Machine-learning estimates, not calculations

Pm-3m HfRu(100) deposited on Fm-3m VN(100); ML-r2SCAN+rVV10; work of separation: 3.7 J/m²
P63/mmc AuSn(10-10) deposited on I-42m Cu2CdSiTe4(001); ML-r2SCAN+rVV10 (remark: this method failed a lab check: work of separation); work of separation: 0.7 J/m²
Al(111) on C-ended W2C(110) (ζ-Fe2N structure); ML-r2SCAN+rVV10 (remark: this method has passed no lab check, and failed one on pairs that react); work of separation: 2.7 J/m²
I4/mmm La2BiO2(101) deposited on R-3m RbDyS2(0001); ML-r2SCAN+rVV10 (remark: this method failed a lab check: work of separation); work of separation: 0.6 J/m²